Rough figures, taken from calculations and perturbed at random.

We report the approximate HSE06 hybrid DFT metastable transition level below conduction band (-3/-4) for an O–H defect pair (O_N–Hᵢ) in β-Si₃N₄ (remark: the host may rearrange around O_N–H_i(-4); some electrons of O_N–H_i(-4) may be the host's own; O_N–H_i(-4) may not be converged) as about 0.21 eV.
Note that the approximate r²SCAN+rVV10 work of separation for the interface between Cu(001) and IrO₂(110) is 2.59 J/m².
For the interface of Ge with Ga₀.₁₈₇₅Al₀.₈₁₂₅As, (110) orientation, at the in-plane lattice constant of Ge (remark: this method failed a lab check: barrier for electrons), the electron barrier from the first layer into the second expected from approximate HSE06+SOC is 0.1 eV.
Here the binding energy (positive if they attract) (between neutral defects) for a P–P defect pair (P_Si–P_Si) in alpha-quartz SiO₂ (remark: the host may rearrange around P_Si–P_Si(0)) is given by approximate HSE06 hybrid DFT as about 2.7 eV.
In this work, the partition energy (inside Si0.5Ge0.5 less inside Si) for Zn_Ge or Zn_Si at the Si₀.₅Ge₀.₅/Si(111) interface (1.95 x 10^14 cm^-2) (remark: the alloy is an ordered stand-in) at the approximate r2SCAN meta-GGA level is about -0.35 eV.
The approximate HSE06 hybrid DFT result for the binding energy (positive if they attract) (C_O(+2) + Cl_O(+1) → C_O–Cl_O(+3)) of a C–Cl defect pair (C_O–Cl_O) in α-Al₂O₃ (remark: the host may rearrange around C_O–Cl_O(+3)) is -0.4 eV.
